## MAX-phase Zr2InN(0001)/orthorhombic GdAlO3(110) contact
ML-r²SCAN+rVV10 with HSE06 band edges results
remark: this method failed a lab check; 4f levels left out
φ_Bn: 2.5 eV

## InAl4Sb5 in I-4
ML-DFT-r2SCAN results
hole eff. mass: 0.4 mₑ

## Cu3Au(111)/scheelite-structured HfGeO4(001)
ML-r²SCAN+rVV10 with HSE06 band edges results
φ_Bn: 1.8 eV

## AlZnLi4As3 in Cm, no. 8
ML-HSE06+D3 results
predicted bandgap energy: 1.5 eV

## magnesium germanium phosphide(001) slab in Pmma, no. 51
ML-DFT-r2SCAN results
E_vac − E_F: 4.7 eV

## Fe(110) on LiTaO3(11−20) (lithium niobate structure)
ML-r²SCAN+rVV10 with HSE06 band edges results
φ_Bn: 1.3 eV

## amorphous SiO2/HfO2 gate stack with 75% In–25% Mo oxide dipole layer
ML-DFT-r2SCAN results
remark: a learned potential made the glass; this method failed a lab check; the HfO2 is largely crystalline
threshold voltage shift: -0.16 V

## Np2UK2Se6 in C2221, no. 20, substitutional Nb impurity at the U site
ML-r²SCAN+rVV10 with HSE06 band edges results
remark: further charges may be stable
(0/-1) thermodynamic transition level above the valence band edge: 1.4 eV

## Ni3Fe5Ti2B2(20-21) slab in P6mm, no. 183
ML-DFT-r2SCAN results
surface energy per unit area: 2.6 J/m2

## Mn2HoGe2 in I4/mmm, no. 139
ML-DFT-r2SCAN results
plasma frequency ω_p: 2.1 eV

## Sn2RhCa(041) slab in Cmcm, no. 63
ML-DFT-r2SCAN results
E_vac − E_F: 3.6 eV

## amorphous Si73P10Sc9Cs8 oxide
ML-r²SCAN+rVV10 results
remark: a learned potential made the glass
Young modulus: 57 GPa